Estimated by a model fitted to DFT

* hexagonal PdTe(0001) deposited on cubic Cs2SnCl6(100): estimated r²SCAN+rVV10 (remark: this method failed a lab check: work of separation) work of separation W_sep 0.15 J m-2
* monoclinic Sr2B2O5(001) deposited on α-BaCu2S2(100): estimated r²SCAN+rVV10 work of separation W_sep 1.16 J m-2
* tetragonal VNi3(112) deposited on tetragonal Sn(100): estimated r²SCAN+rVV10 work of separation W_sep 2.95 J m-2
* L12 Ni3Si(110) deposited on fcc Al(100): estimated r²SCAN+rVV10 work of separation W_sep 4.55 J m-2